formula & space group & system & functional & result \\
\hline
Mn₃Al₂Ge₁₅ & C2/m & - & ML-r2SCAN meta-GGA & bulk modulus B_0 70 GPa \\
Zn & P63/mmc & dilute Ti solute & ML-r2SCAN meta-GGA & solution energy relative to the elemental solute -0.2 eV \\